Properties predicted by machine learning (not calculations)

calcium magnesium oxide [No. 166] by ML-r2SCANh -> estimated least direct gap 6.13 eV
AgMgGaTe3 (silver magnesium gallium telluride) [No. 21] by ML-GW (G0W0@r2SCAN) -> estimated least direct gap 1.73 eV
BaLaLiSe3 (barium lanthanum lithium selenide) [No. 63] by ML-DFT-HSE06 -> estimated least direct gap 2.77 eV
PaTh2La3Te18C6 [No. 26] by ML-r2SCAN+U -> estimated least direct gap 0.63 eV
Zr3Gd4Ca2Br2O13 [No. 2] by ML-DFT-PBEsol -> estimated least direct gap 3.41 eV
ordered CaBr1.5Cl0.5 [No. 25] by ML-DFT-HSE06 -> estimated least direct gap 5.84 eV
ZrB26PtIN28 [No. 59] by ML-DFT-HSE06 -> estimated least direct gap 0.93 eV
Rb4Ag2BiSb (rubidium silver bismuth antimonide) [No. 1] by ML-DFT-HSE06 -> estimated least direct gap 1.75 eV